Machine-learning estimates (not first-principles results):

crystal  method  remark  result
CdS0.1875Se0.8125/GaAs0.375Sb0.625 on InP(001)  ML-HSE06 + spin-orbit coupling  this method failed a lab check  valence band offset (first layer relative to the second layer) -1.33 eV
amorphous Ta0.8Ca0.2O2.2 on GaN  ML-r2SCAN with hybrid band edges  a learned potential made the glass; this method failed a lab check  ΔEc (insulator relative to the semiconductor) 1.51 eV